{"compound": "NbTiCu2", "space_group": "P1, no. 1", "method": "ML-r2SCAN, quasi-harmonic to first order", "mean linear thermal expansion at 300 K by r2SCAN [10⁻⁶/K]": 10}
{"compound": "MnBe2Te3", "space_group": "Cmc21, no. 36", "method": "ML-r2SCAN, quasi-harmonic to first order", "mean linear thermal expansion at 300 K by r2SCAN [10⁻⁶/K]": 8}
{"compound": "Mg4ZnO5", "space_group": "R3m", "method": "ML-r2SCAN, quasi-harmonic to first order", "mean linear thermal expansion at 300 K by r2SCAN [10⁻⁶/K]": 6}
{"compound": "Ti6Ni3Ir3Pd9Pt", "space_group": "I4mm, no. 107", "method": "ML-r2SCAN, quasi-harmonic to first order", "mean linear thermal expansion at 300 K by r2SCAN [10⁻⁶/K]": 10}
{"compound": "Fe9Co6Os3Au2", "space_group": "Cmmm, no. 65", "method": "ML-r2SCAN, quasi-harmonic to first order", "mean linear thermal expansion at 300 K by r2SCAN [10⁻⁶/K]": 10}
{"compound": "Np6TiGa3Ge8", "space_group": "P6222, no. 180", "method": "ML-r2SCAN, quasi-harmonic to first order", "mean linear thermal expansion at 300 K by r2SCAN [10⁻⁶/K]": 13}
{"compound": "ZrFe7N8", "space_group": "Fm-3m, no. 225", "method": "ML-r2SCAN meta-GGA", "mean linear thermal expansion at 300 K [ppm/K]": 10}
{"compound": "Sc12In8Cu3SnRh", "space_group": "P4/mmm, no. 123", "method": "ML-r2SCAN, quasi-harmonic to first order", "mean linear thermal expansion at 300 K by r2SCAN [10⁻⁶/K]": 13}
{"compound": "SiOSe", "space_group": "Pnma", "method": "ML-r2SCAN, quasi-harmonic to first order", "mean linear thermal expansion at 300 K by r2SCAN [10⁻⁶/K]": 15}
{"compound": "MnHf2TaN5", "space_group": "C2", "method": "ML-r2SCAN+rVV10, quasi-harmonic to first order", "mean linear thermal expansion at 300 K by r2SCAN [10⁻⁶/K]": 6}
{"compound": "Nb2Cd3SiO10", "space_group": "Aem2, no. 39", "method": "ML-r2SCAN meta-GGA", "mean linear thermal expansion at 300 K [ppm/K]": 6}
{"compound": "TlSrIO6", "space_group": "P312, no. 149", "method": "ML-r2SCAN, quasi-harmonic to first order", "mean linear thermal expansion at 300 K by r2SCAN [10⁻⁶/K]": 8}
{"compound": "Sr2La14Sc", "space_group": "P-31m, no. 162", "method": "ML-r2SCAN meta-GGA", "mean linear thermal expansion at 300 K [ppm/K]": 13}
{"compound": "K4IrO6", "space_group": "R-3c, no. 167", "method": "ML-r2SCAN, quasi-harmonic to first order", "mean linear thermal expansion at 300 K by r2SCAN [10⁻⁶/K]": 25}
{"compound": "Ru2Ir3", "space_group": "R-3m", "method": "ML-r2SCAN, quasi-harmonic to first order", "mean linear thermal expansion at 300 K by r2SCAN [10⁻⁶/K]": 7}
{"compound": "AgSc2AsS2", "space_group": "R-3m, no. 166", "method": "ML-r2SCAN+rVV10, quasi-harmonic to first order", "mean linear thermal expansion at 300 K by r2SCAN [10⁻⁶/K]": 14}
{"compound": "Fe23B6", "space_group": "Fm-3m, no. 225", "method": "ML-r2SCAN, quasi-harmonic to first order", "mean linear thermal expansion at 300 K by r2SCAN [10⁻⁶/K]": 11}
{"compound": "Ca3Sc3SnCN2", "space_group": "P-3m1", "method": "ML-r2SCAN, quasi-harmonic to first order", "mean linear thermal expansion at 300 K by r2SCAN [10⁻⁶/K]": 10}
{"compound": "Cr2V2OF6", "space_group": "Fd-3m, no. 227", "method": "ML-r2SCAN, quasi-harmonic to first order", "mean linear thermal expansion at 300 K by r2SCAN [10⁻⁶/K]": 11}
{"compound": "PtSnO4", "space_group": "P2/m, no. 10", "method": "ML-r2SCAN, quasi-harmonic to first order", "mean linear thermal expansion at 300 K by r2SCAN [10⁻⁶/K]": 4}
{"compound": "GaCu3H18C22", "space_group": "I212121, no. 24", "method": "ML-r2SCAN meta-GGA", "mean linear thermal expansion at 300 K [ppm/K]": 16}
{"compound": "Be2GeSiN4", "space_group": "Pmn21, no. 31", "method": "ML-r2SCAN, quasi-harmonic to first order", "mean linear thermal expansion at 300 K by r2SCAN [10⁻⁶/K]": 4}
{"compound": "SrCdHf2O6", "space_group": "Pmn21, no. 31", "method": "ML-r2SCAN, quasi-harmonic to first order", "mean linear thermal expansion at 300 K by r2SCAN [10⁻⁶/K]": 7}
{"compound": "Ac3ScO6", "space_group": "R-3, no. 148", "method": "ML-r2SCAN meta-GGA", "mean linear thermal expansion at 300 K [ppm/K]": 7}